# Neural-network predictions for known or invented materials

[ML-GW (G₀W₀@r2SCAN)] monoclinic Mg4S19Sc3Ti14 (Cm, no. 8): estimated band gap = 0.30 eV
[ML-r2SCAN with HSE06 band edges] trigonal AlGaO6Te (P-31c, no. 163), Se-on-O substitution (Se_O), optimal growth conditions for forming the defect (remark: further charges may be stable): formation energy with Fermi level in mid gap = 4.70 eV
[ML-r2SCAN] amorphous Al74Sr17Si9 oxide (remark: a learned potential made the glass): formation energy = -3.17 eV/atom
[ML-r2SCAN+rVV10] PbBOF3 (P21/c): formation energy = -2.76 eV/atom